formula	space group	system	functional	result
Co$_{2}$Pt$_{3}$Zn$_{2}$	No. 166	-	ML-DFT-r2SCAN	lowest plasmon 16.8 eV
ScAl$_{4}$InSb$_{3}$As$_{3}$	No. 2	300 K	ML-r2SCAN+rVV10	frequency below which heat is carried (50%) 40.3 cm-1
SrSe$_{2}$S	No. 113	300 K	ML-r2SCAN+rVV10	four phonon percent of heat carrying phonons scattering 11.0
Ti$_{3}$In$_{3}$IrPd$_{2}$Rh	No. 2	-	ML-DFT-r2SCAN	universal anisotropy index 0.57
WF$_{5}$	No. 57	-	ML-r2SCAN+U+rVV10 and HSE06	strongest infrared line's intensity 461 km/mol
La13Al13F6	P-1	-	ML-DFT-r2SCAN	Young's modulus 89 GPa
Na$_{3}$P	No. 225	-	ML-DFT-r2SCAN	highest polar longitudinal frequency 265 cm-1
Ca4Y2Mg4IrAu2	P4mm	-	ML-DFT-r2SCAN	lowest plasma frequency 2.71 eV